Task: estimate the ML-r2SCAN meta-GGA result for Tb4PtAl12 in Im-3m.
Answer: elastic stiffness constant C12 43 GPa

Q: What does ML-r²SCAN+rVV10 give for Cu2CdGeTe2Se2 in Fmm2?
A: The elastic stiffness constant C12 is 30 GPa.

Q: What does ML-r2SCAN meta-GGA give for Ti3Zn in P4/mmm?
A: The elastic stiffness constant C12 is 69 GPa.

Q: What does ML-r2SCAN meta-GGA give for LaY4MnIn2Ga5 in Pm?
A: The elastic stiffness constant C12 is 47 GPa.